Neural-network predictions for known or invented materials (not first-principles results)

[ML-r2SCAN+rVV10] amorphous silicon magnesium oxynitride (Mg/(Si+Mg) = 0.44, N/(N+O) = 0.5) (remark: a learned potential made the glass): E-modulus = 154 GPa
[ML-r2SCAN+rVV10] amorphous Si₀.₄₇As₀.₃₆Sb₀.₁₇ (remark: a learned potential made the glass): E-modulus = 56 GPa